Surrogate-model predictions

- α-Al2O3, F_O-Lu_Al complex: surrogate HSE06 pair binding energy (F_O(+1) + Lu_Al(0) → F_O–Lu_Al(+1)) 0.22 eV
- Ge (space group Fd-3m), migration of interstitial Au, diamond-cubic, charge -1: ML-predicted r2SCAN migration enthalpy 0.49 eV
- 3C-SiC, Cl_C substitutional defect directly beside an extra Co atom between lattice sites: surrogate HSE06 binding energy in the neutral charge state 0.27 eV
- HfZrO4 (space group Pc), complex of substitutional boron on the zirconium sublattice and a cadmium atom occupying a zirconium site, an ordered alloy: ML-HSE06 (remark: shallow levels aren't counted) transition level below conduction band (-1/-3) 3.94 eV
- wurtzite GaN, Li on the Ga sublattice next to one N atom in an interstitial position: ML-estimated HSE06 (remark: shallow levels aren't counted) transition level above valence band (+1/0) 1.39 eV
- 2H-AlN, Te on N's site next to Ti on Al's site: estimated HSE06 (remark: shallow levels aren't counted) position of the 0/-1 level above the VBM 5.51 eV
- GaSb-I, Ge atom occupying a Ga site paired with a Ga vacancy: ML-HSE06 energy released by the reaction Ge_Ga(+1) + v_Ga(-3) → Ge_Ga–v_Ga(-2) 0.71 eV
- HfO2, 0 state of S on interstitial sites, polar orthorhombic: ML-predicted r2SCAN migration barrier 0.93 eV
- rhombohedral perovskite LaAlO3, Na occupying one Al site adjacent to a single Fe atom replacing Al: ML-HSE06 energy released by the reaction Fe_Al(+1) + Na_Al(0) → Fe_Al–Na_Al(+1) 0.47 eV
- diamond, B on C's site next to interstitial H: estimated HSE06 charge-neutral pair binding energy 3.61 eV
- diamond cubic Si, Ag on Si's site next to Cl on Si's site: ML-estimated HSE06 (remark: shallow levels aren't counted) transition level below conduction band (+2/+1) 1 eV
- bixbyite In2O3, Li_In-O_i pair: ML-predicted HSE06 neutral binding energy 2.46 eV